Estimates, from a fitted model

Columns: ML-estimated bulk modulus K [GPa]; ML-estimated Young modulus [gigapascals]; ML-estimated formation enthalpy [eV/atom]
ZnN2O6, 27 30.0 -0.63
Pt0.47La0.53C2, 100 116 -0.24
SnH3, 9 19.8 0.29
Ba3Sr3Al6Si7O25, 80 112 -3.39
KAsCS, 15 17.0 -0.28
Cu2SnO4, 120 147 -1.25
La3Ge5, 71 91 -0.81
CaAsFeCl, 52 64 -1.31
Ta2SnO, 170 152 -1.01
Zr2.06Ni2Sn0.94, 150 182 -0.64
LiTaTiO, 170 209 -1.42
V0.3Nb0.7, 160 99 -0.02
Sb4As3, 44 68 -0.04
RhW3O3, 210 215 -1.23
C0.25P0.75, 33 63 0.17
Te(FeSb3)4, 90 136 -0.11
Sr2CaTl2(CuO4)2, 120 128 -1.79
Li2Cr4Cu2PtO11, 150 171 -1.82
InAsO4, 90 116 -1.69
KRu2O6, 80 98 -1.15
Cr(ClO3)3, 13 20.1 -0.31
Ho2Hf4CN6 (P21/c), 210 364 -1.84
GaAs4O8 (F-43m), 30 46.1 -1.50
As1.8Fe1.8LaP0.2 (I4/mmm), 90 127 -0.80
TbRhGe3, 100 118 -0.73
YCoIn5, 77 103 -0.32
InAg2, 78 66 -0.05
Zn0.93Co0.07O (P6_3mc), 140 118 -1.77
CaCO2, 62 62 -2.29
PbNi2S4, 69 72 -0.42
Be3Al1.99Cr0.01Si6O18, 180 206 -3.18
Ca5As3H0.4I0.6O12.3, 80 90 -2.57